Calculated results with some random noise added

compound	space group	case	functional	remark	result
monoclinic hafnium(IV) oxide	P2_1/c	complex of a Ta substitutional on Hf and N in an interstitial position	approximate HSE06	Ta_Hf–N_i(-2) can rearrange into a lower defect; Ta_Hf–N_i can rearrange into a lower defect; N_i(-3) can rearrange into a lower defect; the host may rearrange around N_i(-3); N_i can rearrange into a lower defect	binding energy (positive if they attract) (Ta_Hf(+1) + N_i(-3) → Ta_Hf–N_i(-2)) 0.8 eV
α-aluminum(III) oxide	-	complex of a Mg substitutional on Al and a Zr substitutional on Al	approximate HSE06	-	binding energy (positive if they attract) (Mg_Al(-1) + Zr_Al(-1) → Mg_Al–Zr_Al(-2)) -0.48 eV
ordered Hf0.5Zr0.5O2	Pc	complex of a C substitutional on O and a La substitutional on Zr, atomically ordered alloy	approximate HSE06	-	binding energy (positive if they attract) (C_O(-2) + La_Zr(-1) → C_O–La_Zr(-3)) -0.89 eV
alpha-quartz silicon(IV) oxide	P3_221	complex of a Hf substitutional on Si and Na in an interstitial position	approximate HSE06	-	binding energy (positive if they attract) (Fermi level at the valence band's top) 0.44 eV
4H-carborundum	-	complex of a Ti substitutional on Si and H in an interstitial position	approximate HSE06	-	binding energy (positive if they attract) (Ti_Si(0) + H_i(+1) → Ti_Si–H_i(+1)) 1.16 eV
bixbyite diindium trioxide	-	complex of a Mo substitutional on In and H in an interstitial position	approximate HSE06	-	binding energy (positive if they attract) (Mo_In(+2) + H_i(+1) → Mo_In–H_i(+3)) -0.49 eV
zircon-type hafnium(IV) silicate	-	complex of an Al substitutional on Si and a Ti substitutional on Hf	approximate HSE06	-	binding energy (positive if they attract) (Al_Si(-1) + Ti_Hf(-2) → Al_Si–Ti_Hf(-3)) -0.84 eV
diamond cubic elemental silicon	Fd-3m	complex of substitutional C and substitutional P	approximate HSE06	-	binding energy (positive if they attract) (C_Si(0) + P_Si(+1) → C_Si–P_Si(+1)) -0.41 eV